Machine-learning estimates for materials that may not exist (not calculations).

Calculations on the junction between NaSbO3 and YAlO3, (001) orientation, at the in-plane lattice constant of LaAlO3 with an ML model of a dielectric-dependent hybrid + SOC (remark: this method failed a lab check) yield an electron barrier from the first layer into the second of 3.84 eV.
With ML-r2SCAN+rVV10 with HSE06 band edges, we obtain for the WSi2(110)/1L-ZrS2 junction (remark: this method failed a lab check) an electron barrier of 0.38 eV.
Calculations on Si2N2O(110) [Cmc21] on Na5NpO6(010) [C2/m] with ML-r2SCAN+rVV10 (remark: this method failed a lab check) yield a work of separation of 2.07 J/m².
Calculations on amorphous Bi2O3-Al2O3-SnO2-ZnO (molar ratio 24.3:22.8:26.5:26.5) with ML-r2SCAN+rVV10 (remark: a learned potential made the glass) yield a density of 6.42 g/cm³.
With ML-r2SCAN meta-GGA, we obtain for Sc2VGeRuW6Se17 (#38) a shear modulus of 42.8 GPa.
Calculations on ScZnFe2PdRh2 (#8) with ML-r2SCAN meta-GGA yield a predicted band gap of 0.00 eV.
Calculations on Bi4Te (#164) with ML-HSE06 hybrid DFT yield a predicted band gap of 0.00 eV.
Calculations on La on InAlP2(001) with ML-r2SCAN meta-GGA yield an interface energy of -3.32 J/m².